These calculated values have been blurred a little, so none is exact.

The valence band offset ΔEv (positive if lower in Ba2SnO4) that approximate r2SCAN+rVV10 with HSE06 band edges assigns to Ba2SnO4(001) [I4/mmm] covered by Ca3SnO(100) [Pm-3m] is about 5.4 eV.
According to approximate HSE06, the ΔE for solute transfer (bulk GaAs → bulk In0.5Ga0.5P) for B_Ga or B_In at the In0.5Ga0.5P/GaAs(001) interface (sheet concentration of 1.56×10¹⁴ atoms/cm²) equals about 0.09 eV.
For reference, the approximate PBE0 association energy (Ca_Al^{-1} + Cu_i^{+1} → (Ca_Al-Cu_i)^{0}, energy released on pairing) for a defect pair of Ca incorporated on the Al sublattice and interstitial Cu in α-Al2O3 (R-3c) is 0.30 eV.
Modelling a defect pair of a substitutional Ge impurity and a substitutional Zn impurity in Si with approximate HSE06, one finds that the association energy (neutral defects, energy released on pairing) is about -0.26 eV.
Based on approximate HSE06, the trap level Et − Ev (−1/−2) for a defect pair of B incorporated on the C sublattice and vanadium incorporated on the Si sublattice in 4H-SiC is estimated at about 2.6 eV.
In the case of migration of the Ga_Al–V_Al pair in θ-Al2O3 (triply negative), the energy at the top of the highest solute-atom jump from approximate HSE06 is 2.33 eV.
Approximate r2SCAN+rVV10 with HSE06 band edges conduction band offset ΔEc (positive if lower in PtSSe) for a bilayer with PtS2 on top of PtSSe: about -0.71 eV.
Approximate r2SCAN | interstitial Li diffusion in AlAs (singly positive) | barrier to long-range migration in three dimensions | 0.99 eV
Approximate HSE06 | a defect pair of Ga incorporated on the Si sublattice and interstitial O in zinc-blende Si0.5Ge0.5 (ordered alloy) | association energy (neutral defects, energy released on pairing) | about -0.19 eV
Within the approximate HSE06 approximation, the barrier to long-range migration in three dimensions for migration of the La_Al–V_Al pair in AlAs (triply negative) takes the value 2.62 eV.
If you need the trap level Et − Ev (+1/0) for a defect pair of Ga incorporated on the Si sublattice and Sn incorporated on the Si sublattice in α-quartz SiO2 (remark: the host may rearrange around Ga_Si–Sn_Si(+1)), approximate r2SCAN gives -0.58 eV.
Result for a defect pair of Ga incorporated on the In sublattice and Ge incorporated on the In sublattice in bixbyite In2O3 (Ia-3), approximate HSE06 level, association energy (Ga_In^{0} + Ge_In^{+1} → (Ga_In-Ge_In)^{+1}, energy released on pairing): about 0.03 eV.
The table lists the approximate r2SCAN+rVV10 work of interfacial separation for CdTe(110) [F-43m] on LaInO3(100) [Pnma] as 0.32 J m-2.
Method: approximate r2SCAN (VASP, relaxed); property: ΔSBH for electrons; structure: S in a void of the film (site 3, with 4 Ti, 2 Ge and 1 Si as neighbours) at a contact of amorphous Ti0.62(Si,Ge)0.38 on Si0.5Ge0.5, sample 3; value: -0.02 eV.
Modelling a defect pair of F incorporated on the O sublattice and P incorporated on the Si sublattice in HfSiO4 (I41/amd) with approximate HSE06, one finds that the trap level Et − Ev (+2/0) is about 3.82 eV.
Using approximate r2SCAN, we find that the energy of the lowest-lying structure found with net charge +1 and pair distance 4.28 Å, referenced to the closest pair for a defect pair of La incorporated on the Hf sublattice and an O-site vacancy in baddeleyite-type HfO2 is about 1.1 eV.
The approximate HSE06 result for the association energy (EF = Ev + Eg/2, energy released on pairing) of a defect pair of Zn incorporated on the Ga sublattice and interstitial F in GaN (remark: Zn_Ga–F_i can rearrange into a lower defect; F_i can rearrange into a lower defect) is -0.4 eV.
